crystal	symmetry	case	theory	remark	result
K3AlS3	P21/c	(100) surface, from the bulk band edges	ML-DFT-HSE06	-	ionization potential 4.5 eV
SrSnO3/SrTiO3 on Sr0.5Ca0.5TiO3(001)	-	-	an ML model of a dielectric-dependent hybrid + SOC	this method failed a lab check	conduction band step from SrSnO3 to SrTiO3 -0.3 eV